Estimated by a model fitted to DFT

With ML-predicted r²SCAN+rVV10, we obtain for a film of Hf<sub>5</sub>Si<sub>3</sub>(10-10) [P6<sub>3</sub>/mcm] on Cs<sub>2</sub>PtC<sub>2</sub>(10-10) [P-3m1] (remark: this method failed a lab check: work of separation) a W<sub>sep</sub> of 0.63 J m⁻².
Calculations on a film of PtCoO<sub>2</sub>(0001) [R-3m] on YbHg(110) [Pm-3m] with ML-predicted r²SCAN+rVV10 yield a W<sub>sep</sub> of 4.36 J m⁻².
With ML-predicted r²SCAN+rVV10, we obtain for Al(111) deposited on LaScO<sub>3</sub>(100) (orthorhombic perovskite type) (remark: this method failed a lab check: a work of adhesion's change between two substrates) a W<sub>sep</sub> of 1.27 J m⁻².
With ML-predicted r²SCAN+rVV10, we obtain for a film of SrAg<sub>5</sub>(10-10) [P6/mmm] on ZrRu(110) [Pm-3m] a W<sub>sep</sub> of 2.41 J m⁻².
With ML-predicted r²SCAN+rVV10, we obtain for a film of Ni<sub>3</sub>Se<sub>2</sub>(01-12) [R32] on K<sub>3</sub>AuO(110) [Pm-3m] (remark: this method failed a lab check: work of separation) a W<sub>sep</sub> of 0.84 J m⁻².
Calculations on a film of ZrIr<sub>3</sub>(100) [Pm-3m] on BaCu<sub>2</sub>O<sub>2</sub>(001) [I4<sub>1</sub>/amd] with ML-predicted r²SCAN+rVV10 (remark: this method failed a lab check: work of separation) yield a W<sub>sep</sub> of 2.74 J m⁻².
Calculations on a film of Au<sub>2</sub>O<sub>3</sub>(010) [Fdd2] on BP(110) [F-43m] with ML-predicted r²SCAN+rVV10 yield a W<sub>sep</sub> of 3.05 J m⁻².
Calculations on a film of TaO<sub>2</sub>(100) [P4<sub>2</sub>/mnm] on MoO<sub>2</sub>(010) [P2<sub>1</sub>/c] with ML-predicted r²SCAN+rVV10 yield a W<sub>sep</sub> of 3.05 J m⁻².